Machine-learning estimates (not simulated directly).

| Formula | Symmetry | Case | Functional | Remark | Result |
|---|---|---|---|---|---|
| amorphous Ge21In26Se46Te7 | - | - | ML-r2SCAN+rVV10 | a learned potential made the glass | density 5.39 g cm⁻³ |
| Ca3MoN4 | Pmn21 | neutral Mo vacancy, Mo-rich | ML-r2SCAN meta-GGA | - | formation enthalpy 8.29 eV |
| AlCa3P3 | Pnma | - | ML-r2SCAN+rVV10 | without LO-TO splitting | highest optical phonon frequency at Γ 412 1/cm |
| AlLi4O6Os | C2 | - | ML-r2SCAN meta-GGA | - | high-frequency dielectric constant ε∞ (r2SCAN) 4.37 |
| FrH15C16N8O5 | P-1 | - | ML-r2SCAN+rVV10 | without LO-TO splitting | highest optical phonon frequency at Γ 3383 1/cm |
| a-Ge–Sb–Te (19 at.% Ge, 37 at.% Sb and 44 at.% Te) | - | - | ML-r2SCAN+rVV10 | a learned potential made the glass | E 25.3 GPa |
| CaO/4H-SiC gate stack | - | - | ML-r2SCAN with hybrid band edges | a learned potential made the glass; this method failed a lab check | conduction band discontinuity (barrier for electrons) -0.60 eV |
| IO6PdRb | P312 | (11-22)-oriented surface | ML-r2SCAN meta-GGA | - | IP 5.82 eV |
| AlHf4N3 | P63/mmc | (0001) surface | an ML model of the study of adsorption in HSE06+D4 (starting from r2SCAN's structures) | - | adsorption energy E_ads of OH calculated using HSE06 with the D4 dispersion correction -2.79 eV |
| P4/mmm MnPt(110) on P-3m1 HfSe2(0001) | - | - | ML-r2SCAN+rVV10 | this method failed a lab check | separation work 1.01 J m-2 |
| Al4GeO8 | C2/m | interstitial H atom (H_i) | an ML model of the study of a defect (r2SCAN, against HSE06's band edges) | further charges may be stable | ΔEf of the defect at midgap under optimal growth conditions for its formation 0.84 eV |
| PdSi2Sr | Cmcm | - | ML-r2SCAN meta-GGA | - | heat of formation -0.63 eV/atom |